- Ir(001) on Li2SiO3(100) (lithium metasilicate structure): ML-r²SCAN+rVV10 with HSE06 band edges electron barrier 3.63 eV
- Ni (001) in contact with Si₂N₂O (010) (sinoite structure): ML-r²SCAN+rVV10 with HSE06 band edges electron barrier 4.17 eV
- Bi (0001) in contact with YAlO₃ (100) (orthorhombic perovskite structure): ML-r²SCAN+rVV10 with HSE06 band edges electron barrier 3.62 eV
- Al (111) in contact with YF₃ (010) (β-YF3 structure): ML-r²SCAN+rVV10 with HSE06 band edges electron barrier 3.01 eV
- AgMg (110) in contact with ZnWO₄ (010) (wolframite structure): ML-r²SCAN+rVV10 with HSE06 band edges electron barrier 0.39 eV
- Cu (001) in contact with B₂O₃ (01−11) (trigonal boria structure): ML-r²SCAN+rVV10 with HSE06 band edges electron barrier 2.99 eV
- CuAu(101) on PbWO4(101) (scheelite structure): ML-r²SCAN+rVV10 with HSE06 band edges electron barrier 2.18 eV
- Pb(111) on MgO(001) (rock salt structure): ML-r²SCAN+rVV10 with HSE06 band edges electron barrier 3.71 eV
- Ta(110) on WO3(010) (monoclinic tungsten trioxide structure): ML-r²SCAN+rVV10 with HSE06 band edges electron barrier -0.17 eV
- Pd (111) in contact with MgSiN₂ (010) (β-NaFeO2 structure): ML-r²SCAN+rVV10 with HSE06 band edges electron barrier 3.35 eV
- Pt (001) in contact with BaO-terminated BaTiO₃ (001) (cubic perovskite structure): ML-r²SCAN+rVV10 with HSE06 band edges electron barrier 1.92 eV
- Ni (111) in contact with K-terminated KMgF₃ (001) (cubic perovskite structure): ML-r²SCAN+rVV10 with HSE06 band edges electron barrier 5.68 eV
- Au (001) in contact with GeO₂ (101) (rutile structure): ML-r²SCAN+rVV10 with HSE06 band edges electron barrier 0.64 eV
- Co (0001) in contact with SrO-terminated SrTiO₃ (001) (cubic perovskite structure): ML-r²SCAN+rVV10 with HSE06 band edges electron barrier 0.73 eV
- Pd (111) in contact with ZnAl₂O₄ (001) (spinel structure): ML-r²SCAN+rVV10 with HSE06 band edges electron barrier 3.15 eV
- Na(110) on SnO2(101) (rutile structure): ML-r²SCAN+rVV10 with HSE06 band edges electron barrier -0.51 eV